Properties predicted by machine learning for materials that may not exist (not first-principles results).

We ran ML-r2SCAN with HSE06's shift on glassy Zr$_5$Te$_{54}$Se$_{41}$ (remark: a learned potential made the glass; this method failed a lab check) and found that its predicted Tauc gap is 0.69 eV.